Estimates for ideal, clean interfaces

Within ML-estimated r2SCAN+rVV10, a film of WTe₂(001) on DyH₂(111) is found to have a work of separation of 1.06 J/m².
a film of ZrSi₂(010) on ScB₁₂(100) was studied in ML-estimated r2SCAN+rVV10, where its work of separation equals 4.11 J/m².
Within ML-estimated r2SCAN+rVV10, a film of MoGe₂(001) on Li₂ZrF₆(101̄1) (remark: this method failed a lab check: work of separation) is found to have a work of separation of 0.3 J/m².
Within ML-estimated r2SCAN+rVV10, a film of TaRu(110) on ZnGa₂Se₄(100) (remark: this method failed a lab check: work of separation) is found to have a work of separation of 1.99 J/m².
Pmmn CrSBr(001) on R-3m KBiS2(11-20) was studied in ML-estimated r2SCAN+rVV10, where its work of separation equals 0.26 J/m².
Within ML-estimated r2SCAN+rVV10, a film of Cr(100) on SrS(100) (remark: this method failed a lab check: work of separation) is found to have a work of separation of 0.81 J/m².
Within ML-estimated r2SCAN+rVV10, P63/mmc Nb2AlC(10-10) on Ibam V6Si5(011) is found to have a work of separation of 2.77 J/m².
a film of HfTe₂(0001) on ErAs(100) was studied in ML-estimated r2SCAN+rVV10, where its work of separation equals 0.46 J/m².